Task: estimate the ML-DFT (r2SCAN) result for an isolated Sc solute atom in iridium (space group #225).
Answer: heat of solution from its element -2.4 eV

Q: What does ML-hybrid DFT (HSE06) give for the zirconium technetium oxide ZrTc7O16 (space group #71)?
A: The electronic permittivity is 7.7.

Task: estimate the ML-DFT (r2SCAN) result for a (3 3 1) slab of strontium zinc nitride Sr6Zn2N (space group #225).
Answer: work function 2.8 eV

Task: estimate the ML-DFT-PBEsol result for the (201) surface of GePd (space group P4/mmm).
Answer: work function 4.6 eV

Task: estimate the ML-DFT (r2SCAN) result for a-Fe0.55Zr0.07B0.38 (remark: a learned potential made the glass).
Answer: density 6.9 g/cm³

Q: What does ML-HSE06 on a learned potential's paths give for O vacancy (V_O) diffusion in BeH8C8N3O (space group #2) (ion charge: -2, path: the easiest)?
A: The migration barrier is 1.7 eV.

Q: What does ML-DFT (r2SCAN) give for SrCu3SbAsPd3 (space group #12)?
A: The formation energy is -0.4 eV/atom.

Q: What does ML-DFT (r2SCAN) give for the Gd_Te + Te_Gd antisite pair in Gd6TeO12 (space group #148) (charge: 0)?
A: The energy to exchange two nearby atoms is 3.0 eV.

Q: What does ML-hybrid DFT (HSE06) give for a Mg self-interstitial in barium magnesium tetrafluoride (space group #36) (remark: further charges may be stable)?
A: The transition level above valence band (+1/0) is 8.3 eV.

Q: What does ML-HSE06+D3 give for CsZnBAs2 (space group #131)?
A: The estimated band gap is 0.8 eV.

Q: What does ML-HSE06 with spin–orbit coupling give for In0.3125Ga0.6875As0.3125Sb0.6875/In0.9375Al0.0625As on InAs(001) (remark: this method failed a lab check)?
A: The hole barrier from the first layer into the second is 0.5 eV.

Q: What does ML-r²SCAN and r²SCAN+rVV10 give for Y2SSe2 (space group #71)?
A: The static dielectric constant is 14.